Surrogate-model predictions for real and hypothetical materials (not first-principles results).

With ML-r2SCAN+rVV10, we obtain for amorphous Ti62In38 oxide (remark: a learned potential made the glass) an average cation coordination number of 5.70.
Calculations on non-crystalline silicon yttrium boron oxide (Si0.84Y0.1B0.06O1.92) with ML-r2SCAN+rVV10 (remark: a learned potential made the glass) yield an average cation coordination number of 4.10.
With ML-r2SCAN+rVV10, we obtain for non-crystalline SiLaSrON (32.8 at.% Si, 2.2 at.% La, 1.1 at.% Sr, 51.8 at.% O and 12.1 at.% N) (remark: a learned potential made the glass) an average cation coordination number of 4.21.
With ML-r2SCAN+rVV10, we obtain for amorphous Al63Sr23Ta14 oxide (remark: a learned potential made the glass) an average cation coordination number of 5.15.
Calculations on non-crystalline silicon aluminum yttrium oxide (Al/(Si+Al+Y) = 0.28, Y/(Si+Al+Y) = 0.19) with ML-r2SCAN+rVV10 (remark: a learned potential made the glass) yield an average cation coordination number of 4.55.
With ML-r2SCAN+rVV10, we obtain for non-crystalline phosphorus tin germanium oxide (Sn/(P+Sn+Ge) = 0.35, Ge/(P+Sn+Ge) = 0.05) (remark: a learned potential made the glass) an average cation coordination number of 4.65.
Calculations on non-crystalline SiBON (29.5 at.% Si, 9.3 at.% B, 38 at.% O and 23.3 at.% N) with ML-r2SCAN+rVV10 (remark: a learned potential made the glass) yield an average cation coordination number of 3.72.
Calculations on amorphous Cu66B21Lu13 oxide with ML-r2SCAN+rVV10 (remark: a learned potential made the glass) yield an average cation coordination number of 4.50.
Calculations on non-crystalline titanium boron oxide (B/(Ti+B) = 0.36) with ML-r2SCAN+rVV10 (remark: a learned potential made the glass) yield an average cation coordination number of 4.69.
Calculations on non-crystalline zirconium tantalum strontium silicon oxide (Ta/(Zr+Ta+Sr+Si) = 0.13, Sr/(Zr+Ta+Sr+Si) = 0.11, Si/(Zr+Ta+Sr+Si) = 0.06) with ML-r2SCAN+rVV10 (remark: a learned potential made the glass) yield an average cation coordination number of 6.34.
With ML-r2SCAN+rVV10, we obtain for non-crystalline silicon germanium niobium oxide (Ge/(Si+Ge+Nb) = 0.26, Nb/(Si+Ge+Nb) = 0.13) (remark: a learned potential made the glass) an average cation coordination number of 4.13.
Calculations on amorphous Zr76Ta13Ga11 oxide with ML-r2SCAN+rVV10 (remark: a learned potential made the glass) yield an average cation coordination number of 6.28.